crystal; theory; interface dipole Δ [eV]
HoRh (110)/barium oxide (100) interface; ML-r2SCAN+rVV10; 2.81
InSbS3 (001)/beryllium selenide (110) interface; ML-r2SCAN+rVV10; -0.51
copper(I) chloride (100)/strontium peroxide (001) interface; ML-r2SCAN+rVV10; 1.15
ErMg (110)/barium stannate (100) interface; ML-r2SCAN+rVV10; 0.58
hexagonal lanthanum (0001)/magnesium germanium nitride (100) interface; ML-r2SCAN+rVV10; -0.27
zinc oxide (11-20)/hexagonal copper aluminum oxide (10-10) interface; ML-r2SCAN+rVV10; -0.10
zirconium (10-11)/Li2PdO2 (001) interface; ML-r2SCAN+rVV10; 1.06
C2/m NbAs2(001) on Pnma GdAlO3(110); ML-r2SCAN+rVV10; 0.81
trititanium aluminide (0001)/trigonal germanium dioxide (10-10) interface; ML-r2SCAN+rVV10; -0.81
lanthanum phosphide (100)/ditellurium pentoxide (001) interface; ML-r2SCAN+rVV10; -1.79
tetragonal barium titanate (110)/lithium chloride (100) interface; ML-r2SCAN+rVV10; -0.62
gold (111)/aluminum phosphide (110) interface; ML-r2SCAN+rVV10; 0.35
CaO2H2 (0001)/calcium fluoride (111) interface; ML-r2SCAN+rVV10; -0.90
sodium oxide (110)/CaPtO3 (110) interface; ML-r2SCAN+rVV10; -2.66
Pnnm FeSe2(101) on 4H SiC(11-20); ML-r2SCAN+rVV10; -0.38
yttrium dodecaboride (110)/copper indium diselenide (110) interface; ML-r2SCAN+rVV10; 0.35
aluminum (100)/ZrCoBi (100) interface; ML-r2SCAN+rVV10; 0.82
C2/c Nb2O5(100) on Pmc21 InGaN2(010) [wurtzite (10-10)], fit 3; ML-r2SCAN+rVV10; 1.17
SiGe (110)/Li2CeN2 (0001) interface; ML-r2SCAN+rVV10; 2.72
F-43m ZnS(110) on Cmcm InPO4(001), fit 3; ML-r2SCAN+rVV10; 0.58
Pm-3m YMg(100) on I-42d CuBS2(101); ML-r2SCAN+rVV10; -1.11
La4O4Se3 (100)/gallium arsenide (110) interface; ML-r2SCAN+rVV10; -1.03
lanthanum monosulfide (100)/lead selenide (110) interface; ML-r2SCAN+rVV10; -1.68
R-3m LaCuO2(01-12) on P42/nmc Zn3P2(001); ML-r2SCAN+rVV10; -1.18